# Predictions of a model fitted to DFT for known or invented materials (not first-principles results)

With ML-r2SCAN+rVV10, we obtain for Pm-3m NiAl(110) on Pna21 BiInO3(010) (remark: this method failed a lab check) a work of separation per unit area of 1.89 J/m².
Calculations on CePdIn (space group P-62m) with ML-r²SCAN yield an ω_p of 2.35 eV.
Calculations on Fe5GaAl4 (space group P4/mmm) with ML-r²SCAN (remark: without LO-TO splitting) yield a highest Γ-point phonon frequency of 378 cm^-1.
With ML-r2SCAN+rVV10 with HSE06 band edges, we obtain for Mo2N(101) (I41/amd)/Ge2As2Te5(0001) (P-3m1) (remark: this method failed a lab check) a barrier height Φ_Bn of 0.11 eV.